Rough figures, taken from calculations and perturbed at random

compound  symmetry  case  functional  remark  result
c-BAs  -  nearest-neighbor pair of a V_B vacancy and substitutional carbon on the arsenic sublattice  approximate HSE06  -  transition level above valence band (-1/-2) 1.52 eV
HfZrO4  Pc  carbon replacing an oxygen atom next to titanium replacing a hafnium atom, an ordered alloy  approximate HSE06  the host may rearrange around C_O(+4)  binding energy at E_F = mid-gap 1.29 eV
rutile GeO2  P42/mnm  nearest-neighbour pair of substitutional Sb on the Ge site and one F atom in place of a host O atom  approximate HSE06  -  binding energy (positive if they attract) (Fermi level at mid-gap) -0.85 eV
2H-AlN  -  Sc on Al's site next to Ti on Al's site  approximate HSE06  -  binding energy (positive if they attract) (Sc_Al(0) + Ti_Al(0) → Sc_Al–Ti_Al(0)) 0.17 eV